Estimates from a network trained on simulations.

With ML-r²SCAN+rVV10, we obtain for the (20-1) face of nickel cobalt telluride (NiCoTe4) (P2/m, no. 10) a work function of 4.98 eV.
With ML-RPBE, we obtain for the (11-1) face of tin boride (Sn5B2) (C2/c, no. 15) a work function of 4.09 eV.
With ML-r²SCAN+rVV10, we obtain for the (110) surface of Y4B4Te (P-1) a work function of 3.22 eV.
With ML-r2SCAN, we obtain for the (10-14) face of zirconium scandium nitride (ZrScN2) (R-3m, no. 166) a work function of 2.05 eV.
With ML-r2SCAN, we obtain for the (110) face of tungsten silicide (W3Si) (Pm-3m, no. 221) a work function of 4.56 eV.
With ML-r2SCAN, we obtain for the (116) face of Mn2Pd7Ba3 intermetallic (I4/mmm, no. 139) a work function of 2.83 eV.
With ML-r²SCAN+rVV10, we obtain for the (11-21) face of ThTi2 intermetallic (P6/mmm, no. 191) a work function of 3.39 eV.
Calculations on the (12-32) surface of Lu2Fe3Ge (R-3m) with ML-r2SCAN yield a work function of 3.54 eV.
With ML-r2SCAN, we obtain for the (0001) face of Zr3Co8Pt intermetallic (R3m, no. 160) a work function of 4.29 eV.
Calculations on the (102) surface of MnZnB (Fmmm) with ML-r2SCAN yield a work function of 4.46 eV.
Calculations on the (11-1) surface of MnSbS2 (P2/c) with ML-r2SCAN yield a work function of 4.85 eV.
With ML-r²SCAN+rVV10, we obtain for SrAc2GeSe2(10-12) (P-3m1, no. 164) a work function of 3.02 eV.
With ML-r2SCAN, we obtain for the (010) face of tungsten boride (W3B2) (Fddd, no. 70) a work function of 4.65 eV.
With ML-PBEsol, we obtain for the (201) face of MgPt9Sn2 intermetallic (P4/mmm, no. 123) a work function of 5.00 eV.
Calculations on the (101) surface of SrZn2CuNi9Sn12Pd (P-4m2) with ML-r2SCAN yield a work function of 4.13 eV.
Calculations on the (111) face of yttrium magnesium copper germanide (Y6Mg2CuGe10) (Pbcm, no. 57) with ML-r2SCAN yield a work function of 3.76 eV.
With ML-r2SCAN, we obtain for Nb3As2S2(0001) (P6_3/mmc, no. 194) a work function of 6.04 eV.
With ML-r2SCAN, we obtain for the (105) face of Zr2In intermetallic (I-42d, no. 122) a work function of 3.90 eV.
With ML-r²SCAN+rVV10, we obtain for the (10-12) face of calcium lanthanum nickel phosphide (CaLaNi2P2) (P-3m1, no. 164) a work function of 3.45 eV.
With ML-PBEsol, we obtain for the (001) face of La6Fe2Zn intermetallic (Immm, no. 71) a work function of 2.77 eV.
With ML-r2SCAN, we obtain for the (100) face of YTaPt6 intermetallic (P4/mmm, no. 123) a work function of 4.59 eV.
With ML-r2SCAN, we obtain for the (100) surface of Sr2Pt4SnAs3 (Immm) a work function of 3.91 eV.
With ML-r2SCAN, we obtain for the (331) face of Ti6Zn5Sn intermetallic (Cmmm, no. 65) a work function of 4.09 eV.
Calculations on the (100) face of titanium beryllium vanadium boride (Ti3BeV2B6) (F-43m, no. 216) with ML-r2SCAN yield a work function of 4.22 eV.